Surrogate-model predictions

silicon, interstitial Fe next to interstitial H / surrogate HSE06 (remark: shallow levels aren't counted) / ε(+1/0) referenced to the valence band edge 0.05 eV
monoclinic ZrO2 (space group P21/c), complex of potassium in place of one zirconium atom and zinc at a zirconium site / estimated HSE06 (remark: shallow levels aren't counted) / -1/-3 level relative to the VBM 1.57 eV
sapphire (Al2O3), vanadium interstitial adjacent to a Be-on-Al substitution / estimated HSE06 hybrid DFT (remark: shallow levels aren't counted) / (0/-) defect level above the top of the valence band 6.9 eV
monoclinic HfO2, Hf on O's site next to interstitial Li / surrogate HSE06 (remark: shallow levels aren't counted) / +1/0 ionization level above the VBM 4.53 eV
Hf0.5Zr0.5O2 in hafnia's polar orthorhombic form, with Hf and Zr in alternate (001) planes, nearest-neighbor pair of interstitial Li and a Se_O substitution / ML-predicted HSE06 (remark: shallow levels aren't counted) / +1/-1 level, VBM-referenced 5.08 eV
β-Ga2O3, C_O-Ge_Ga complex / ML-predicted HSE06 (remark: shallow levels aren't counted) / transition level above valence band (0/-1) 3.26 eV
wurtzite GaN, one Te atom in place of a host N atom as a nearest neighbour of the Mg_Ga substitutional defect / ML-HSE06 (remark: shallow levels aren't counted) / transition level for +1/0 relative to the VBM 0.94 eV
4H-SiC, 1NN complex of one C atom in an interstitial position with substitutional Ti on the C site / ML-estimated HSE06 (remark: shallow levels aren't counted) / ε(+1/0) above the valence band maximum 1.63 eV